Compound; Symmetry; Theory; Drude plasma frequency [eV]
Zr5Pb3Se; P63/mcm; ML-r²SCAN; 2.30
Pt6CuCo6Al; R-3m, rhombohedral; ML-r²SCAN; 5.35
AgSi2P3; Imm2, orthorhombic; ML-r2SCAN+rVV10; 0.82
Au7Pt2ZnMg4Sr; P3m1, trigonal; ML-r²SCAN; 5.12
LaZn2GaGe; Imm2; ML-r²SCAN; 3.43
Ni2La2As; P6_3/mmc, hexagonal; ML-r2SCAN+rVV10; 2.60
Ti3Nb13Ag2Ge2Ru4; P6_3/mmc, hexagonal; ML-r²SCAN; 2.29
AuIr4Ca2Sb3; P-4m2, tetragonal; ML-r²SCAN; 3.26
GaMoTa; I4mm, tetragonal; ML-r²SCAN; 2.58
PdIrFe2; P4/mmm, tetragonal; ML-r²SCAN; 4.30
RhAg6Sc9Mg6; Pm-3m, cubic; ML-r²SCAN; 2.96
Ba2Rh4Sb3Al; P-4m2, tetragonal; ML-r²SCAN; 3.49
Zn4NiMg5; P4/mmm, tetragonal; ML-r²SCAN; 7.16
Pt2Ir2Ni2NbTa; Amm2, orthorhombic; ML-r²SCAN; 2.43
HfFeAu6; C2/m; ML-r²SCAN; 3.89
Np4Ni3C5; Pmmn; ML-r²SCAN; 1.39
GaAuLa4N; Cmcm, orthorhombic; ML-r²SCAN; 1.98
Ag5PtSc6; Immm, orthorhombic; ML-r²SCAN; 4.26
Ga2MnZr2; P4/mbm, tetragonal; ML-r²SCAN; 2.62
Ta2TiLu2Si4; P4_12_12, tetragonal; ML-r²SCAN; 1.98
W6B2N; P-31m, trigonal; ML-r²SCAN; 4.99
Mn7FeNi2IrPt9; P4/mmm; ML-r²SCAN; 3.81
Rh3MoRu2B4; Amm2, orthorhombic; ML-r²SCAN; 3.79
Na5Ca2Si3; P4mm, tetragonal; ML-r²SCAN; 2.26